Rough figures, taken from calculations and perturbed at random

Task: estimate the approximate HSE06 result for the 1NN complex of In at a site normally held by Hf with interstitial Cu in monoclinic HfO2 (remark: the host may rearrange around In_Hf–Cu_i(-2)).
Answer: 0/-2 ionization level above the VBM 4.54 eV

Q: What does approximate HSE06 give for the first-neighbour pair formed by O occupying one Se site and the Ta_W substitutional defect in bulk 2H-WSe2?
A: The position of the 0/-1 level above the VBM is 0.19 eV.

Q: What does approximate HSE06 give for the nearest-neighbour configuration of Ga on the Hf sublattice and Y at a site normally held by Hf in HfZrO4 (space group Pc) (an ordered alloy) (remark: the host may rearrange around Ga_Hf–Y_Hf(+2); the host may rearrange around Ga_Hf–Y_Hf(+1))?
A: The energy of the +2/+1 transition above the valence band top is 0.72 eV.

Task: estimate the approximate HSE06 result for a vacancy of Si next to interstitial H in zinc-blende SiGe (an ordered alloy).
Answer: ε(0/-1) − E_V 0.51 eV

Task: estimate the approximate HSE06 result for substitutional N on the O sublattice next to a vacancy on the O site in rutile SnO2 (space group P42/mnm) (remark: at or just beyond a band edge in HSE06).
Answer: ε(+1/-1) referenced to the valence band edge 3.1 eV

Q: What does approximate HSE06 give for a C atom occupying an O site next to Sn substituting for Ga in β-Ga2O3 (remark: C_O–Sn_Ga(+5) may not be converged)?
A: The thermodynamic charge transition level (+5/+1) from the valence band is 2.13 eV.

Q: What does approximate HSE06 give for the N-on-O substitution and a single F atom replacing O on neighbouring sites in orthorhombic Si2N2O (remark: F_O–N_O(-2) has rearranged away from the named sites)?
A: The position of the 0/-2 level above the VBM is 4.03 eV.

Task: estimate the approximate HSE06 result for S on the O site next to a H atom at an interstitial site in low quartz (SiO2).
Answer: thermodynamic +1/-1 level above the valence band 5.27 eV

Task: estimate the approximate HSE06 result for the V_Ca-V_F complex in CaF2 (space group Fm-3m).
Answer: energy of the 0/-1 transition above the valence band top 1.84 eV

Q: What does approximate HSE06 give for chlorine in place of one carbon atom next to silicon replacing a carbon atom in 4H-SiC?
A: The position of the +1/0 level above the VBM is 2.6 eV.

Task: estimate the approximate HSE06 result for Mg replacing an In atom in bixbyite In2O3 (space group Ia-3) (remark: the host may rearrange around Mg_In(+1)).
Answer: transition level above valence band (+1/0) 0.58 eV

Q: What does approximate HSE06 give for the Ca_Zr substitutional defect and one Mg atom in place of a host Zr atom side by side in monoclinic ZrO2 (space group P21/c) (remark: the host may rearrange around Ca_Zr–Mg_Zr(-2))?
A: The transition level above valence band (-2/-4) is 2.54 eV.

Q: What does approximate HSE06 give for interstitial fluorine beside tin on the gallium site in InGaZnO4 (space group P2/m) (an ordered alloy)?
A: The thermodynamic charge transition level (+1/0) from the valence band is 0.32 eV.

Task: estimate the approximate HSE06 result for N on O's site next to N on O's site in cuprite Cu2O.
Answer: thermodynamic charge transition level (-1/-2) from the valence band 0.87 eV

Q: What does approximate HSE06 give for the Sn-on-Ge substitution adjacent to substitutional S on the Ge site in diamond-cubic Ge?
A: The ε(+2/+1) referenced to the valence band edge is 0.17 eV.

Q: What does approximate HSE06 give for a nearest-neighbor pair of Ga replacing an Al atom and substitutional C on the N sublattice in wurtzite AlN?
A: The position of the 0/-1 level above the VBM is 2.11 eV.

Task: estimate the approximate HSE06 result for the V_As-V_In complex in CuAu-type InGaAs2 (an ordered alloy).
Answer: +1/0 level relative to the VBM 0.13 eV

Q: What does approximate HSE06 give for substitutional Re on the Mo sublattice next to a V_S vacancy in bulk 2H-MoS2?
A: The +1/0 level, VBM-referenced is 0.09 eV.

Q: What does approximate HSE06 give for substitutional Ca on the Al site next to C occupying one Al site in α-Al2O3?
A: The transition level for -2/-3 relative to the VBM is 6.71 eV.

Q: What does approximate HSE06 give for the Al_Ti-F_O pair in anatase (TiO2)?
A: The transition level above valence band (+1/0) is 1.02 eV.

Q: What does approximate HSE06 give for Sn substituting for C beside Al in place of one C atom in C (space group Fd-3m)?
A: The transition level above valence band (+1/0) is 3.66 eV.

Task: estimate the approximate HSE06 result for interstitial O and the Si vacancy side by side in β-Si3N4 (remark: v_Si–O_i(+2) can rearrange into a lower defect; v_Si–O_i(0) can rearrange into a lower defect; v_Si–O_i can rearrange into a lower defect).
Answer: E(+2/0) − E_VBM 1.09 eV

Q: What does approximate HSE06 give for As substituting for Ge paired with Sb at a Ge site in rutile GeO2?
A: The ε(+2/0) referenced to the valence band edge is 3.3 eV.

Task: estimate the approximate HSE06 result for the Si vacancy in hafnon, HfSiO4 (remark: v_Si(0) can rearrange into a lower defect; v_Si can rearrange into a lower defect).
Answer: thermodynamic 0/-1 level above the valence band 1.96 eV

Task: estimate the approximate HSE06 result for Zr on Sc's site next to a vacancy of O in bixbyite Sc2O3.
Answer: 0/-1 thermodynamic level (from VBM) 5.51 eV

Q: What does approximate HSE06 give for Ge substituting for Si next to a V_Si vacancy in diamond cubic Si?
A: The +2/+1 level relative to the VBM is 0.2 eV.

Task: estimate the approximate HSE06 result for C occupying one B site adjacent to a vacancy left by a missing N atom in cubic BN (remark: C_B–v_N can rearrange into a lower defect).
Answer: transition level above valence band (+1/0) 3.94 eV

Q: What does approximate HSE06 give for a nearest-neighbor pair of a zinc vacancy and gallium on the zinc site in wurtzite ZnO?
A: The ε(0/-1) above the valence band maximum is 0.95 eV.

Q: What does approximate HSE06 give for the V_As defect with one C atom in place of a host As atom as its nearest neighbour in zinc-blende AlAs?
A: The energy of the 0/-2 transition above the valence band top is 1.91 eV.

Q: What does approximate HSE06 give for the O_As-V_Ga pair in zinc-blende GaAs?
A: The position of the 0/-1 level above the VBM is 0.45 eV.

Q: What does approximate HSE06 give for a complex of a vacancy left by a missing S atom and substitutional Cl on the S site at nearest-neighbour separation in bulk 2H-WS2?
A: The transition level above valence band (0/-1) is 0.84 eV.

Task: estimate the approximate HSE06 result for a Ga_i interstitial beside P on the N site in wurtzite GaN.
Answer: ε(+3/+1) above the valence band maximum 2.16 eV